Calculated results with some random noise added

{"compound": "monoclinic Al2O3", "space_group": "C2/m", "system": "migration of the magnesium interstitial, θ-phase, 2+ charge state", "method": "approximate HSE06", "energy barrier for migration along [0 1 0] [eV]": 0.37}
{"compound": "OZn", "system": "sulfur dopant on an oxygen site (S_O)", "method": "approximate HSE06", "remark": "the host may rearrange around S_O(+2)", "(2+/0) CTL above the VBM [eV]": -0.16}
{"compound": "monoclinic GaInO4Zn", "space_group": "P2/m", "system": "migration of the helium interstitial, ordered crystalline, neutral charge state", "method": "approximate r²SCAN", "energy barrier for migration along [0 1 0] [eV]": 0.89}
{"compound": "ferroelectric orthorhombic HfO2", "system": "titanium dopant on a hafnium site adjacent to a missing hafnium atom (Ti_Hf–v_Hf)", "method": "approximate HSE06", "remark": "Ti_Hf–v_Hf(-6) may not be converged; Ti_Hf–v_Hf can rearrange into a lower defect; v_Hf(-4) may not be converged; v_Hf can rearrange into a lower defect", "binding energy of the complex (Ti_Hf′′ + v_Hf′′′′ → (Ti_Hf-v_Hf)′′′′′′, energy released on pairing) [eV]": -1.09}
{"compound": "4H-SiC", "space_group": "P63mc", "system": "As on Si's site next to a vacancy of Si", "method": "approximate HSE06", "remark": "As_Si–v_Si can rearrange into a lower defect; v_Si(-4) may not be converged; v_Si can rearrange into a lower defect", "binding energy of the complex (Fermi level at the conduction band minimum, energy released on pairing) [eV]": 1.75}
{"compound": "cubic CaF2", "space_group": "Fm-3m", "system": "migration of the sulfur interstitial, fluorite-type, 2+ charge state", "method": "approximate r²SCAN", "3D migration barrier [eV]": 1.16}
{"compound": "AlN", "system": "vacancy-mediated germanium diffusion on the aluminum sublattice, 2- charge state", "method": "approximate r²SCAN", "migration barrier in the (0 0 1) plane [eV]": 2.37}
{"compound": "alpha-quartz O2Si", "space_group": "P3221", "system": "carbon dopant on a silicon site adjacent to copper in an interstitial position (C_Si–Cu_i)", "method": "approximate HSE06", "remark": "the host may rearrange around C_Si–Cu_i(-1); C_Si–Cu_i(-2) can rearrange into a lower defect; the host may rearrange around C_Si–Cu_i(-2); some electrons of C_Si–Cu_i(-2) may be the host's own; C_Si–Cu_i can rearrange into a lower defect", "(-/2-) CTL above the VBM [eV]": 7.66}
{"compound": "Si", "system": "boron substitutional adjacent to a germanium substitutional (B_Si–Ge_Si)", "method": "approximate HSE06", "binding energy of the complex (Fermi level in the middle of the gap, energy released on pairing) [eV]": -0.37}
{"compound": "SiGe", "space_group": "F-43m", "system": "Co migration by the interstitial mechanism, ordered zinc-blende, charge 0, unpaired electrons: 1", "method": "approximate HSE06", "remark": "The lowest form's or the saddle's largest moves, in the smaller cell and then in HSE06, add up to over 0.8 Å, so HSE06's value is less sure; In HSE06 the form with 3 unpaired electrons is 0.11 eV lower, and its own barrier is 0.89 eV", "3D migration barrier [eV]": 0.16}
{"compound": "GaN", "system": "aluminum dopant on a gallium site adjacent to a lithium dopant on a gallium site (Al_Ga–Li_Ga)", "method": "approximate HSE06", "binding energy of the complex (Al_Ga^{×} + Li_Ga^{×} → (Al_Ga-Li_Ga)^{×}, energy released on pairing) [eV]": 0.02}
{"compound": "β-Si3N4", "space_group": "P63/m", "system": "C on Si's site next to a vacancy of Si", "method": "approximate HSE06", "remark": "C_Si–v_Si(+1) can rearrange into a lower defect; the host may rearrange around C_Si–v_Si(+1); C_Si–v_Si can rearrange into a lower defect", "(+/0) CTL below the CBM [eV]": 5.14}
{"compound": "bixbyite In2O3", "space_group": "Ia-3", "system": "C on O's site next to F on O's site", "method": "approximate HSE06", "binding energy of the complex (C_O^{••} + F_O^{•} + 4 e⁻ → (C_O-F_O)′, energy released on pairing) [eV]": 0.07}
{"compound": "rhombohedral FOY", "space_group": "R-3m", "system": "migration of the tantalum interstitial, rhombohedral, 5+ charge state", "method": "approximate HSE06", "remark": "In r2SCAN a form with the displaced host atom further from the guest, or the host further rearranged, lies up to 0.3 eV below the lowest compact form; In r2SCAN the search met a form with two or more host atoms on other elements' sites, 3.6 eV under the path's top; The r2SCAN search in 96 sites also met a path whose top is at only about 2.0 eV", "migration barrier in the (0 0 1) plane [eV]": 2.86}
{"compound": "MgO", "system": "scandium dopant on a magnesium site adjacent to a scandium dopant on a magnesium site (Sc_Mg–Sc_Mg)", "method": "approximate HSE06", "binding energy of the complex (neutral defects, energy released on pairing) [eV]": 0.96}